ML-r2SCAN+rVV10 predicts that Na3InHfTe4 [P-43m] has an electron band mass of 1.21 m₀.